Rough figures, taken from calculations and perturbed at random

Q: What does approximate DFT-HSE06 give for a Si–Zr defect pair (Si_{Al}–Zr_{Al}) in corundum (alumina) (remark: some electrons of Si_Al–Zr_Al(-3) may be the host's own)?
A: The ε(3-/2-) − E_v is 8.04 eV.

Task: estimate the approximate DFT-HSE06 result for C on O's site next to Si on Hf's site in HfO2 (Pca21) (remark: the host may rearrange around C_O–Si_Hf(+6); C_O–Si_Hf(+6) may not be converged).
Answer: ε(4+/6+) − E_v 2.14 eV

Task: estimate the approximate DFT-HSE06 result for a vacancy–H defect pair (Va_{Mg}–H_{i}) in MgO (magnesium oxide).
Answer: ε(1-/0) − E_v 0.76 eV

Task: estimate the approximate DFT-HSE06 result for a Hf–N defect pair (Hf_{Al}–N_{O}) in rhombohedral lanthanum aluminate (R-3c, no. 167) (remark: Hf_Al–N_O(+5) is lower with its parts further apart; Hf_Al–N_O(+5) may not be converged; Hf_Al–N_O(+4) has rearranged away from the named sites; Hf_Al–N_O(+4) may not be converged).
Answer: ε(4+/5+) − E_v -0.27 eV

Q: What does approximate DFT-HSE06 give for a F–Sc defect pair (F_{O}–Sc_{Hf}) in HfZrO4 (HZO) (Pc, no. 7) (an ordered alloy)?
A: The ε(0/1+) − E_v is 0.64 eV.

Task: estimate the approximate DFT-HSE06 result for a Si–Ta defect pair (Si_{Zr}–Ta_{Zr}) in m-zirconia (remark: some electrons of Si_Zr–Ta_Zr(-2) may be the host's own).
Answer: ε(2-/1-) − E_v 5.62 eV

Q: What does approximate DFT-HSE06 give for F on O's site next to F on O's site in cubic Y2O3 (Ia-3)?
A: The ε(2-/1-) − E_v is 5.84 eV.

Q: What does approximate DFT-HSE06 give for a P–S defect pair (P_{Si}–S_{C}) in 4H-silicon carbide?
A: The ε(1+/2+) − E_v is 1.14 eV.

Q: What does approximate DFT-HSE06 give for Ga on Al's site next to a vacancy of N in wurtzite AlN (P63mc)?
A: The ε(2+/3+) − E_v is 0.61 eV.

Q: What does approximate DFT-HSE06 give for an In–Li defect pair (In_{Ga}–Li_{Ga}) in beta-gallium oxide?
A: The ε(1-/0) − E_v is 1.11 eV.

Q: What does approximate DFT-HSE06 give for Bi on Si's site next to Pt on Si's site in diamond cubic Si (Fd-3m) (remark: Bi_Si–Pt_Si(-1) has rearranged away from the named sites; Bi_Si–Pt_Si(-2) has rearranged away from the named sites; at or just beyond a band edge in HSE06)?
A: The ε(2-/1-) − E_v is 1.07 eV.

Q: What does approximate DFT-HSE06 give for a N–Ti defect pair (N_{O}–Ti_{Hf}) in HfSiO4 (hafnium silicate) (I41/amd, no. 141)?
A: The ε(1+/2+) − E_v is 1.46 eV.

Task: estimate the approximate DFT-HSE06 result for a vacancy–F defect pair (Va_{Ga}–F_{i}) in GaN (gallium nitride) (remark: v_Ga–F_i can rearrange into a lower defect).
Answer: ε(2-/1-) − E_v 2.23 eV

Task: estimate the approximate DFT-HSE06 result for a vacancy–H defect pair (Va_{Si}–H_{i}) in sinoite (disilicon dinitride oxide) (remark: the host may rearrange around v_Si–H_i(+1); the host may rearrange around v_Si–H_i(-1)).
Answer: ε(1-/1+) − E_v 1.99 eV

Q: What does approximate DFT-HSE06 give for a C–Zr defect pair (C_{O}–Zr_{Si}) in α-quartz silica (remark: C_O–Zr_Si(+2) may not be converged; the host may rearrange around C_O–Zr_Si(+1))?
A: The ε(1+/2+) − E_v is 2.58 eV.

Task: estimate the approximate DFT-HSE06 result for a B antisite on the N site (B_{N}) in hexagonal boron nitride.
Answer: ε(1-/0) − E_v 3.63 eV

Q: What does approximate DFT-HSE06 give for a Be–O defect pair (Be_{In}–O_{P}) in InP (indium phosphide)?
A: The ε(0/2+) − E_v is 0.65 eV.

Task: estimate the approximate DFT-HSE06 result for W on In's site next to a vacancy of In in InGaZnO4 (P2/m) (an ordered alloy).
Answer: ε(0/1+) − E_v 1.03 eV

Task: estimate the approximate DFT-HSE06 result for Mo on In's site next to Sn on In's site in bixbyite In2O3 (Ia-3).
Answer: ε(3+/4+) − E_v 1.29 eV

Q: What does approximate DFT-HSE06 give for C on Si's site next to Ti on Si's site in beta-Si3N4 (P63/m)?
A: The ε(3-/2-) − E_v is 4.99 eV.

Task: estimate the approximate DFT-HSE06 result for a Si–O defect pair (Si_{La}–O_{i}) in hexagonal lanthanum oxide (P-3m1, no. 164).
Answer: ε(1-/1+) − E_v 1.27 eV